Estimated by a model fitted to DFT

## P-6m2 NbN(10-10) on I-42d AgAlSe2(110)
surrogate r2SCAN+rVV10 results
remark: this method failed a lab check: work of separation
ideal work of separation (W_sep): 0.57 J/m2